Surrogate-model predictions

2H-WSe2 [P63/mmc], Sr on W's site next to interstitial Se by estimated HSE => association energy for neutral defects (energy cost of separating the pair) 0.64 eV
α-quartz germanium(IV) oxide [#152], vacancy-mediated C diffusion on the O sublattice, charge state 0 by ML-predicted r²SCAN => migration barrier 3.1 eV
Si2N2O [Cmc21], Cl on O's site next to Hf on Si's site by ML-HSE (remark: shallow levels aren't counted) => transition level (3-/-) above Ev 6.3 eV
h-boron nitride [#194], Li–Nb complex (Li_i–Nb_B) by estimated HSE => association energy for n-type limit, EF = Ec (energy cost of separating the pair) 2.84 eV
germanium (Ge), vanadium at an interstitial site next to a substitutional Si impurity by ML-predicted HSE => association energy for neutral defects (energy cost of separating the pair) 0.13 eV
alpha-quartz SiO2 [P3221], S on O's site next to interstitial N by estimated HSE (remark: shallow levels aren't counted) => triple donor level (2+/3+) above Ev 0.1 eV
α-calcium difluoride, N–In complex (N_F–In_Ca) by ML-HSE => association energy for EF = Ev + Eg/2 (energy cost of separating the pair) 1.77 eV
4H-carborundum, Pt–Bi complex (Pt_C–Bi_C) by ML-predicted HSE (remark: shallow levels aren't counted) => triple donor level (2+/3+) above Ev 0.41 eV
tungstenite (tungsten(IV) sulfide) [#194], vanadium at an interstitial site next to Li at an interstitial site by estimated HSE => association energy for n-type limit, EF = Ec (energy cost of separating the pair) 0.8 eV
m-hafnium(IV) oxide, N–vacancy complex (N_i–V_O) by ML-estimated HSE => association energy for (V_O–N_i)′ formed from V_O•• + N_i′′′ (energy cost of separating the pair) 3.81 eV
β-trisilicon tetranitride, P–Mn complex (P_Si–Mn_Si) by ML-estimated HSE => association energy for (Mn_Si–P_Si)′′′′′ formed from Mn_Si′′ + P_Si′′′ (energy cost of separating the pair) -1.57 eV
zinc-blende boron monoarsenide [#216], Cr_i migration, charge state +1 by ML-estimated r²SCAN => migration barrier 2.04 eV
2H-moly disulfide [#194], H–C complex (H_i–C_Mo) by ML-HSE => association energy for neutral defects (energy cost of separating the pair) 2.21 eV
monoclinic indium gallium zinc oxide (InGaZnO4) [#10], vacancy–Ti complex (V_O–Ti_Zn), ordered alloy by ML-estimated HSE => association energy for (Ti_Zn–V_O)•••• formed from Ti_Zn•• + V_O•• (energy cost of separating the pair) -1.21 eV
cubic yttrium sesquioxide [#206], Sn–Cl complex (Sn_Y–Cl_O) by estimated HSE => association energy for (Cl_O–Sn_Y)′′ formed from Cl_O′ + Sn_Y′ (energy cost of separating the pair) 1.39 eV
α-Al2O3 [R-3c], Be on Al's site next to Li on Al's site by ML-predicted HSE (remark: shallow levels aren't counted) => acceptor level (-/0) above Ev 1.31 eV